Properties predicted by machine learning for real and hypothetical materials

ML-r2SCAN and r2SCAN+rVV10 gives LuSI (Pmmn) a high-frequency dielectric constant of 4.70. ML-HSEsol gives ZnAl3As3S (Pmn21) a high-frequency dielectric constant of 7.52. ML-r²SCAN gives the (001) surface of La₆Ir₅ (I4/mmm) a WF of 2.86 eV. ML-r²SCAN gives yttrium orthoniobate (C2/c) an average linear thermal expansivity at T = 300 K of 10.1 ppm/°C. ML-r²SCAN predicts that La₂Ti₉Zn₆In₈ (I4/mmm) has a bulk elastic modulus of 88 GPa. ML-r2SCAN+rVV10 predicts that Bi3SbTe6 (Cm) has a predicted bandgap energy of 0.57 eV. ML-r2SCAN with HSE06's shift gives Zr₀.₅₇La₀.₂₃Hf₀.₂O₁.₈₈₅ glass (remark: a learned potential made the glass; this method failed a lab check) a predicted Tauc optical gap of 5.21 eV. ML-r²SCAN predicts that Sc3Sr on amorphous ZrO2 (remark: a learned potential made the glass) has an unrelaxed work of adhesion of 4.22 J/m2.